Estimated by a model fitted to DFT

* R-3m SrCN2(01-12) on I4/mmm Bi2O2Se(103): estimated r²SCAN+rVV10 work of separation 0.7 J/m²
* rhombohedral As(0001) with a cubic ScAs(100) overlayer: estimated r²SCAN+rVV10 work of separation 0.5 J/m²
* P4/nmm LaOF(001) on P42/nmc ZrO2(001): estimated r²SCAN+rVV10 work of separation 1.9 J/m²
* orthorhombic Ag2SO4(001) with an orthorhombic SrCO3(001) overlayer: estimated r²SCAN+rVV10 work of separation 0.8 J/m²
* tetragonal Tb2O2Te(103) with an orthorhombic Ag5SbS4(010) overlayer: estimated r²SCAN+rVV10 work of separation 0.6 J/m²
* hexagonal WB2(0001) with a FeB-type ZrGe(001) overlayer: estimated r²SCAN+rVV10 work of separation 4 J/m²
* cubic DyH2(111) with a L12 ScRh3(111) overlayer: estimated r²SCAN+rVV10 work of separation 2.6 J/m²
* orthorhombic Rb2Se3(010) with an orthorhombic SrNbO3(010) overlayer: estimated r²SCAN+rVV10 (remark: this method failed a lab check: work of separation) work of separation 1.1 J/m²